Machine-learning estimates (not first-principles results):

ML-r2SCANh run on Ge2VO5 (space group C2/c) finished: heat of formation = -1.98 eV atom⁻¹
ML-r2SCAN+rVV10 run on Ba2Mn2InBiS2O5 (space group Pmma) finished: G = 35.2 GPa